1. MnFe(CO3)2 (P-1), (011) surface, from the bulk band edges: ML-r2SCAN+U ionization potential 5.83 eV
2. (010) RhSc2K3O6 surface (C2/m, no. 12), from the bulk band edges: ML-HSE06 ionization potential 3.58 eV
3. BaSnO3 (barium tin oxide) (P21/c, no. 14), (001) facet, from the bulk band edges: ML-HSE06 ionization potential 6.37 eV
4. (211) SnZn12Mg3S16 surface (I-43m, no. 217), from the bulk band edges: ML-r2SCAN+rVV10 ionization potential 5.31 eV
5. Ag2SeS3 (Cc), (130) surface, from the bulk band edges: ML-r2SCAN ionization potential 5.65 eV
6. Fe2TiO5 (Cmcm), (111) surface, from the bulk band edges: ML-r2SCAN ionization potential 6.48 eV
7. Nb9VO25 (I-4), (120) surface, from the bulk band edges: ML-r2SCAN ionization potential 7.91 eV
8. (01-11) Zn2CaN2 surface (P-3m1, no. 164), from the bulk band edges: ML-HSE06 ionization potential 3.64 eV